Learned estimates of DFT results for materials that may not exist (not first-principles results)

Task: estimate the ML-DFT-r2SCAN result for a neutral Hf vacancy in K2Hf2Se5 in Cmc21 (Hf-rich).
Answer: Δμ_tot 0.0 μ_B

Q: What does ML-DFT-r2SCAN give for V_{Ca} (q = 0) in tetragonal Ca₂PuO₄ in I4₁/acd (Ca-rich)?
A: The Δμ_tot is 0.0 μ_B.

Task: estimate the ML-r²SCAN+rVV10 result for a neutral Ti vacancy in TiTe2 in P-3m1 (Ti-rich).
Answer: Δμ_tot 0.0 μ_B

Task: estimate the ML-DFT-r2SCAN result for a neutral V vacancy in V6Te in P-31c (V-rich).
Answer: Δμ_tot 0.4 μ_B

Q: What does ML-DFT-r2SCAN give for a neutral Ta vacancy in FeTaO4 in C2/m (Ta-rich)?
A: The Δμ_tot is 1.1 μ_B.

Task: estimate the ML-DFT-r2SCAN result for V_{Ta} (q = 0) in orthorhombic TaGe₂ in Pnma (Ta-rich).
Answer: Δμ_tot 0.0 μ_B

Q: What does ML-r²SCAN+U give for V_{Hf} (q = 0) in orthorhombic Hf₃O₈ in Pbam (Hf-rich)?
A: The Δμ_tot is 1.7 μ_B.

Q: What does ML-DFT-r2SCAN give for V_{O} (q = 0) in orthorhombic CaMgSiO₄ in Pnma (O-rich)?
A: The Δμ_tot is 0.0 μ_B.

Q: What does ML-DFT-r2SCAN give for V_{La} (q = 0) in monoclinic La₂Ca₂RuCd₂ in C2/m (La-rich)?
A: The Δμ_tot is 0.0 μ_B.

Task: estimate the ML-DFT-r2SCAN result for V_{Tc} (q = 0) in hexagonal Sc₂Tc₃Ga in P6₃/mmc (Tc-rich).
Answer: Δμ_tot 0.0 μ_B

Q: What does ML-DFT-r2SCAN give for V_{C} (q = 0) in cubic PdCSe in P2₁3 (C-rich)?
A: The Δμ_tot is 0.0 μ_B.

Task: estimate the ML-DFT-r2SCAN result for a neutral Nb vacancy in NbRh3 in Pm-3m (Nb-rich).
Answer: Δμ_tot 0.0 μ_B

Q: What does ML-DFT-r2SCAN give for V_{Fe} (q = 0) in hexagonal Fe₃N in P6₃22 (Fe-rich)?
A: The Δμ_tot is 0.6 μ_B.

Task: estimate the ML-DFT-r2SCAN result for V_{Ge} (q = 0) in cubic GeRh₅ in F4̄3m (Ge-rich).
Answer: Δμ_tot 0.0 μ_B

Task: estimate the ML-DFT-r2SCAN result for V_{Se} (q = 0) in tetragonal Mg₅SeS₄ in I4/mmm (Se-rich).
Answer: Δμ_tot 0.0 μ_B

Task: estimate the ML-DFT-r2SCAN result for V_{O} (q = 0) in orthorhombic Mg₄Ti₃O₁₀ in Pbca (O-rich).
Answer: Δμ_tot 0.0 μ_B

Task: estimate the ML-r²SCAN+U result for V_{Co} (q = 0) in orthorhombic Ba₂Co₂O₅ in Ima2 (Co-rich).
Answer: Δμ_tot 0.4 μ_B

Task: estimate the ML-DFT-r2SCAN result for a neutral Ni vacancy in ScNiBe4 in Pbam (Ni-rich).
Answer: Δμ_tot 0.0 μ_B

Task: estimate the ML-DFT-r2SCAN result for V_{Rh} (q = 0) in rhombohedral Mg₃TiRh₄ in R3̄m (Rh-rich).
Answer: Δμ_tot 0.0 μ_B

Q: What does ML-DFT-r2SCAN give for V_{O} (q = 0) in trigonal SrGeTeO₆ in P312 (O-rich)?
A: The Δμ_tot is 0.0 μ_B.

Q: What does ML-DFT-r2SCAN give for V_{C} (q = 0) in Ti₃SiC₂ MAX phase (C-rich)?
A: The Δμ_tot is 0.0 μ_B.

Task: estimate the ML-DFT-r2SCAN result for a neutral O vacancy in Ca2LaNbO6 in P21/c (O-rich).
Answer: Δμ_tot 0.0 μ_B

Task: estimate the ML-DFT-r2SCAN result for a neutral P vacancy in BaP2O6 in C222 (P-rich).
Answer: Δμ_tot 1.0 μ_B

Task: estimate the ML-DFT-r2SCAN result for V_{Gd} (q = 0) in rhombohedral Gd₆SeO₁₂ in R3̄ (Gd-rich).
Answer: Δμ_tot 4.7 μ_B